Estimated by a model fitted to DFT

[ML-predicted HSE06] germanium, first-neighbour pair formed by Cl at a site normally held by Ge and the Ge_i defect: defect-pair binding energy for Cl_Ge(0) + Ge_i(0) → Cl_Ge–Ge_i(0) = 2.53 eV
[ML-predicted HSE06] 2H-MoS2, Sn on the Mo sublattice immediately neighbouring Li occupying one Mo site: stabilization energy of the pair in Li_Mo(0) + Sn_Mo(0) → Li_Mo–Sn_Mo(0) = 0.8 eV
[ML-estimated HSE06] o-HfO2 (space group Pca21), Cu_Hf-Co_i pair: equilibrium binding energy at the conduction band's bottom = 0.3 eV
[surrogate HSE06] 4H-SiC, interstitial F and an extra Cr atom between lattice sites on neighbouring sites: binding energy evaluated at the valence band's top = 0.07 eV
[ML-predicted HSE06] wurtzite AlN (space group P63mc), As_N substitution paired with Zr at an Al site: reaction energy gain for As_N(0) + Zr_Al(+1) → As_N–Zr_Al(+1) = 0.13 eV
[surrogate HSE06] CaF2 (space group Fm-3m), 1NN complex of the P_Ca substitutional defect with an interstitial Mn atom: binding energy at E_F = the conduction band's bottom = 1.72 eV
[ML-predicted HSE06] zinc-blende GaAs, first-neighbour pair formed by one C atom in place of a host As atom and Na at a site normally held by Ga: binding energy (positive if they attract) (C_As(-1) + Na_Ga(-2) → C_As–Na_Ga(-3)) = -0.47 eV
[ML-predicted HSE06] wurtzite GaN, complex of a hydrogen atom at an interstitial site and a sodium interstitial: energy gain upon H_i(+1) + Na_i(+1) → H_i–Na_i(+2) = -0.22 eV
[estimated HSE06] alpha-quartz GeO2 (space group P3121), one La atom in place of a host Ge atom adjacent to Cr at an interstitial site: association energy for La_Ge(-1) + Cr_i(+1) → La_Ge–Cr_i(0) = 1.37 eV
[ML-estimated HSE06] 2H-WS2 (space group P63/mmc), complex of an iodine atom occupying a sulfur site and a missing tungsten atom: charge-neutral pair binding energy = 2.73 eV
[ML-estimated HSE06] α-Al2O3 (space group R-3c), Si_Al-Mn_i pair: binding energy (positive if they attract) (Si_Al(+1) + Mn_i(+1) → Si_Al–Mn_i(+2)) = -0.13 eV
[ML-HSE06] monoclinic ZrO2, F atom occupying an O site next to an extra, interstitial Mn atom: binding energy of the pair in charge state +5 = -0.68 eV
[surrogate HSE06] α-quartz SiO2, Li_i-N_i pair: E_B (neutral) = 5.43 eV
[ML-predicted HSE06] tetragonal SrTiO3 (space group I4/mcm), nearest-neighbor pair of a Be_i interstitial and a Hf_Ti substitution: reaction energy gain for Hf_Ti(0) + Be_i(+2) → Hf_Ti–Be_i(+2) = -0.14 eV
[ML-HSE06] silicon, H_Si-Pt_Si pair: binding energy (positive if they attract) (between neutral defects) = 1.74 eV
[estimated HSE06] rock-salt MgO, Ca_Mg-Mn_i pair: binding energy (positive if they attract) (Ca_Mg(0) + Mn_i(0) → Ca_Mg–Mn_i(0)) = 0.18 eV
[ML-predicted HSE06] zinc-blende InP, Re_In-Se_P pair: binding energy with the Fermi level at mid-gap = -0.12 eV
[ML-predicted HSE06] Hf0.5Zr0.5O2 in hafnia's polar orthorhombic form, with Hf and Zr in alternate (001) planes, Ta occupying one Hf site directly beside one F atom in an interstitial position: binding energy (positive if they attract) (Fermi level at the host's own trapped hole's level) = -0.17 eV
[surrogate HSE06] anatase TiO2, Nb_Ti substitutional defect next to an interstitial Li atom: binding energy (positive if they attract) (Fermi level at the host's own trapped hole's level) = -0.12 eV
[ML-estimated HSE06] Si2N2O (space group Cmc21), complex of a Hf atom occupying a Si site and a Ni atom at an interstitial site: binding energy (positive if they attract) (between neutral defects) = 0.5 eV
[surrogate HSE06] litharge-type SnO, As substituting for O next to the Te-on-O substitution: reaction energy gain for As_O(-1) + Te_O(0) + 3 h⁺ → As_O–Te_O(+2) = 0.78 eV
[ML-estimated HSE06] zinc-blende CdTe (space group F-43m), nearest-neighbor pair of carbon replacing a tellurium atom and beryllium in place of one cadmium atom: defect-pair binding energy for Be_Cd(0) + C_Te(0) → Be_Cd–C_Te(0) = -0.08 eV
[ML-estimated HSE06] cubic BN, La_B-H_i pair: pair binding energy for a Fermi level at the valence band's top = 0.64 eV
[ML-predicted HSE06] cubic Y2O3, complex of a single In atom replacing Y and the Fe-on-Y substitution at nearest-neighbour separation: binding energy evaluated at the conduction band's bottom = -0.4 eV
[surrogate HSE06] HfSiO4 (space group I41/amd), substitutional lanthanum on the hafnium sublattice paired with a tin atom occupying a hafnium site: binding energy of the pair in charge state -3 = -0.46 eV
[ML-estimated HSE06] fluorite CeO2, vacancy of O next to interstitial Cl: binding energy of the -1 complex = 0.84 eV
[surrogate HSE06] crystalline InGaZnO4, with Ga and Zn ordered in rows, Be on Ga's site next to interstitial Cr: charge-neutral pair binding energy = 3.1 eV
[estimated HSE06] rhombohedral LaAlO3 (space group R-3c), yttrium replacing a lanthanum atom beside silicon at an aluminum site: binding energy when E_F lies at the valence band's top = -0.1 eV
[ML-HSE06] cuprite Cu2O, extra H atom between lattice sites in the first coordination shell of S at a site normally held by O: binding energy (positive if they attract) (between neutral defects) = -0.06 eV
[ML-HSE06] β-Si3N4, Ca on the Si site beside substitutional C on the N sublattice: binding energy (positive if they attract) (between neutral defects) = 1.59 eV
[surrogate HSE06] SiGe, ordered as zinc blende (the real alloy is random), nearest-neighbour pair of the H_Si substitutional defect and the Mn_i defect: binding energy (positive if they attract) (Fermi level at the valence band's top) = 2.06 eV
[ML-estimated HSE06] rutile SnO2 (space group P42/mnm), first-neighbour pair formed by the Cu_Sn substitutional defect and the N-on-O substitution: association energy for Cu_Sn(0) + N_O(+4) → Cu_Sn–N_O(+4) = 4.27 eV